Estimates for ideal, clean interfaces

Within ML-estimated r²SCAN+rVV10, a Li(100) (Im-3m)/K2S3(010) (Cmc21) stack (remark: this method failed a lab check: work of separation) is found to have a work of separation of 1.71 J/m².
a ZrSi(010) (Cmcm)/SrS(100) (Fm-3m) stack was studied in ML-estimated r²SCAN+rVV10 (remark: this method failed a lab check: work of separation), where its work of separation equals 0.49 J/m².
Within ML-estimated r²SCAN+rVV10, P4/mmm CoPt(100) on C2/m Ni3Sn4(100) is found to have a work of separation of 3.6 J/m².
Within ML-estimated r²SCAN+rVV10, a CdSe(11-20) (P63mc)/LiI(111) (Fm-3m) stack is found to have a work of separation of 0.3 J/m².
a Hf3Ge(100) (P42/n)/TiGa3(001) (I4/mmm) stack was studied in ML-estimated r²SCAN+rVV10, where its work of separation equals 3.27 J/m².
Within ML-estimated r²SCAN+rVV10, Pm-3m ZrIr3(111) on Pm-3m YPd3(111) is found to have a work of separation of 4.38 J/m².
Within ML-estimated r²SCAN+rVV10, a FeCo(110) (Pm-3m)/ZrNi3(10-10) (P63/mmc) stack is found to have a work of separation of 4.3 J/m².
Within ML-estimated r²SCAN+rVV10, P-3m1 Sb2Te(0001) on Pm-3m TbMg(100) is found to have a work of separation of 2.5 J/m².
Within ML-estimated r²SCAN+rVV10, a Pd2Si(11-21) (P-62m)/MoTe2(001) (P21/m) stack is found to have a work of separation of 0.88 J/m².
a Cu(111) (Fm-3m)/Ba2ZnAs2(010) (Ibam) stack was studied in ML-estimated r²SCAN+rVV10 (remark: this method failed a lab check: work of separation), where its work of separation equals 1.09 J/m².
Within ML-estimated r²SCAN+rVV10, a C(0001) (P63/mmc)/Na2O(111) (Fm-3m) stack (remark: this method failed a lab check: work of separation) is found to have a work of separation of 0.33 J/m².
a Nb4O5(100) (P42/nmc)/Ac(100) (Fm-3m) stack was studied in ML-estimated r²SCAN+rVV10, where its work of separation equals 3.1 J/m².
P63/mmc TiSe(10-10) on F-43m BAs(110) was studied in ML-estimated r²SCAN+rVV10 (remark: this method failed a lab check: work of separation), where its work of separation equals 0.83 J/m².
Within ML-estimated r²SCAN+rVV10, a Fe3Al2Si4(001) (Cmcm)/Cu(110) (Fm-3m) stack is found to have a work of separation of 3.17 J/m².
Within ML-estimated r²SCAN+rVV10, a ScF3(100) (Pm-3m)/KN3(112) (I4/mcm) stack is found to have a work of separation of 0.88 J/m².
Within ML-estimated r²SCAN+rVV10, a Co2FeAl(110) (Fm-3m)/B(11-20) (R-3m) stack (remark: this method failed a lab check: work of separation) is found to have a work of separation of 3.51 J/m².
a Co2Si(001) (Pnma)/K2PtS2(001) (Immm) stack was studied in ML-estimated r²SCAN+rVV10 (remark: this method failed a lab check: work of separation), where its work of separation equals 0.54 J/m².
a PtIn2(111) (Fm-3m)/HfB12(111) (Fm-3m) stack was studied in ML-estimated r²SCAN+rVV10, where its work of separation equals 2.06 J/m².
Within ML-estimated r²SCAN+rVV10, a CoGa3(001) (P42/mnm)/CuAu(110) (P4/mmm) stack is found to have a work of separation of 2.68 J/m².
a LaRu2(100) (Fd-3m)/Ge(100) (Fd-3m) stack was studied in ML-estimated r²SCAN+rVV10 (remark: this method failed a lab check: work of separation), where its work of separation equals 2.93 J/m².
the Ce(001)/TaN(11−20) (ε-TaN structure) interface was studied in ML-estimated r²SCAN+rVV10 (remark: this method has passed no lab check, and failed one on pairs that react), where its work of separation equals 3.03 J/m².
Within ML-estimated r²SCAN+rVV10, Ru(0001) on TiO2(101) (rutile structure) (remark: this method failed a lab check: a work of adhesion's change between two substrates) is found to have a work of separation of 1.73 J/m².
Within ML-estimated r²SCAN+rVV10, a PdAs2(100) (Pa-3)/Ba2Nb5O9(001) (P4/mmm) stack is found to have a work of separation of 1.44 J/m².
a Cu3Au(111) (Pm-3m)/LaAlO3(0001) (R-3c) stack was studied in ML-estimated r²SCAN+rVV10 (remark: this method failed a lab check: work of separation), where its work of separation equals 0.95 J/m².